Calculated results with some random noise added

compound; space group; case; method; remark; result
Hf0.5Zr0.5O2 in hafnia's polar orthorhombic form, with Hf and Zr in alternate (001) planes; -; single H interstitial next to Ti substituting for Hf; approximate HSE06; -; transition level above valence band (+2/+1) 1.05 eV
β-Si3N4; -; aluminum in place of one silicon atom paired with substitutional carbon on the silicon sublattice; approximate HSE06; -; -1/-2 charge-state transition energy above the VBM 4.51 eV
4H-SiC; -; complex of Ge in place of one Si atom and interstitial C; approximate HSE06; -; ε(+1/0) − E_V 1.7 eV
rutile GeO2; -; nearest-neighbor pair of a missing O atom and a vacancy on the Ge site; approximate HSE06; v_Ge–v_O can rearrange into a lower defect; -1/-2 ionization level above the VBM 1.86 eV
ferroelectric orthorhombic HfO2; -; complex of nitrogen on the oxygen site and yttrium on the hafnium site; approximate HSE06; -; E(+1/0) − E_VBM 1.41 eV
wurtzite GaN; -; B in place of one Ga atom paired with substitutional Zn on the Ga sublattice; approximate HSE06; -; 0/-1 thermodynamic level (from VBM) 0.26 eV
rock-salt MgO; -; empty O lattice site directly beside Ga at a site normally held by Mg; approximate HSE06; -; transition level above valence band (+1/0) 5.52 eV
zinc-blende AlAs; -; first-neighbour pair formed by an empty Al lattice site and a single Be atom replacing Al; approximate HSE06; Be_Al–v_Al can rearrange into a lower defect; -2/-3 thermodynamic level (from VBM) 1.14 eV
sapphire (Al2O3); -; nearest-neighbor pair of an O_i interstitial and an O interstitial; approximate HSE06; O_i–O_i(-4) may not be converged; location of ε(-2/-4) above the valence band edge 4.66 eV
ZrSiO4; I41/amd; substitutional La on the Zr sublattice paired with an O vacancy; approximate HSE06; -; ε(+1/-1) referenced to the valence band edge 3.65 eV
zinc-blende SiGe; -; nearest-neighbour pair of a vacancy left by a missing Si atom and P on the Si sublattice, an ordered alloy; approximate HSE06; "P_Si–v_Si(+1) can rearrange into a lower defect; P_Si–v_Si can rearrange into a lower defect; at or just beyond a band edge in HSE06"; thermodynamic charge transition level (+2/+1) from the valence band -0.41 eV
bixbyite In2O3; Ia-3; first-neighbour pair formed by Sn occupying one In site and N at a site normally held by O; approximate HSE06; "N_O–Sn_In(+5) has rearranged away from the named sites; the host may rearrange around N_O–Sn_In(+5); N_O–Sn_In(+5) may not be converged; the host may rearrange around N_O–Sn_In(+3)"; thermodynamic +5/+3 level above the valence band 0.17 eV
silicon; -; single Zn atom replacing Si immediately neighbouring the Zn-on-Si substitution; approximate HSE06; -; transition level above valence band (0/-1) 0.72 eV
α-quartz SiO2; -; nearest-neighbour configuration of the N-on-O substitution and the F_O substitutional defect; approximate HSE06; "F_O–N_O(+1) has rearranged away from the named sites; F_O–N_O(0) has rearranged away from the named sites"; transition level above valence band (+1/0) 1.22 eV
rutile SnO2; -; substitutional N on the O sublattice paired with N replacing an O atom; approximate HSE06; -; ε(+2/0) referenced to the valence band edge 2.04 eV
w-AlN; -; Ge substituting for Al and a single Ti atom replacing Al on neighbouring sites; approximate HSE06; -; ε(+2/+1) above the valence band maximum 2.63 eV